Estimates for ideal, clean interfaces

hexagonal WC(10-10) deposited on cubic Ba2MgWO6(110) by surrogate r2SCAN+rVV10 (remark: this method failed a lab check: work of separation) -> work of separation 1.57 J/m²
C2/m Pt3Si(10-1) on Fddd BaAu2P4(001) by surrogate r2SCAN+rVV10 (remark: this method failed a lab check: work of separation) -> work of separation 1.91 J/m²
orthorhombic PdSi(101) deposited on tetragonal CuAu(110) by surrogate r2SCAN+rVV10 -> work of separation 2.66 J/m²
Pnma BaCu2Se2(001) on F-43m SiC(110) by surrogate r2SCAN+rVV10 -> work of separation 1.96 J/m²
Pm-3m LaPb3(100) on P63/mmc LiNbO2(0001) by surrogate r2SCAN+rVV10 (remark: this method failed a lab check: work of separation) -> work of separation 0.76 J/m²
P-42m AgIn5Se8(001) on Fm-3m CrN(100) by surrogate r2SCAN+rVV10 -> work of separation 0.79 J/m²
tetragonal TiGa3(112) deposited on cubic PbS(100) by surrogate r2SCAN+rVV10 (remark: this method failed a lab check: work of separation) -> work of separation 1.01 J/m²
Pm-3m Pd3Sn(111) on C2/c Nb2O5(100) by surrogate r2SCAN+rVV10 (remark: this method failed a lab check: work of separation) -> work of separation 0.93 J/m²
hexagonal Pt2Si3(0001) deposited on tetragonal Zr2Si(001) by surrogate r2SCAN+rVV10 -> work of separation 3.79 J/m²
orthorhombic BaPd(111) deposited on fcc Au(111) by surrogate r2SCAN+rVV10 -> work of separation 1.92 J/m²
cubic TiW(111) [bcc (111)] deposited on cubic Co2MnSi(111) by surrogate r2SCAN+rVV10 -> work of separation 5.03 J/m²
bcc Cr(100) deposited on cubic Fe4N(100) by surrogate r2SCAN+rVV10 -> work of separation 4.41 J/m²
P-3m1 Ag2F(01-11) on Cmcm ZrSi(001) by surrogate r2SCAN+rVV10 -> work of separation 2.27 J/m²
Cmcm Nb2B3(010) on P3121 Se(10-10) by surrogate r2SCAN+rVV10 (remark: this method failed a lab check: work of separation) -> work of separation 3.42 J/m²
Fd-3m LuIr2(100) on I-42m Cu2WS4(001) by surrogate r2SCAN+rVV10 (remark: this method failed a lab check: work of separation) -> work of separation 1.86 J/m²
Cmc21 Si2N2O(100) on P4/nmm NdSF(001) by surrogate r2SCAN+rVV10 -> work of separation 1.79 J/m²